ML-DFT-r2SCAN gives Li2ZnSe2 (No. 156) a hole mass of 0.89 m_e.
ML-r2SCAN+rVV10 with HSE06 band edges predicts that monoclinic As2Te3(001) with an orthorhombic ZrSi2(001) overlayer (remark: this method failed a lab check) has a Schottky barrier Φ_n of 0.22 eV.